Estimates for ideal, clean interfaces

cubic SnF<sub>3</sub>(111) with a cubic Th(111) overlayer by ML-estimated r²SCAN+rVV10 (remark: this method failed a lab check: work of separation) => interface separation energy 2.03 J m⁻²
Fd-3m ScNi2(100) on Fm-3m Ni(100) by ML-estimated r²SCAN+rVV10 => interface separation energy 4.66 J m⁻²
cubic CuI(110) with a cubic TbZn(111) overlayer by ML-estimated r²SCAN+rVV10 (remark: this method failed a lab check: work of separation) => interface separation energy 1.83 J m⁻²
Fm-3m ScSe(100) on Cmcm DyCl3(001) by ML-estimated r²SCAN+rVV10 (remark: this method failed a lab check: work of separation) => interface separation energy 0.75 J m⁻²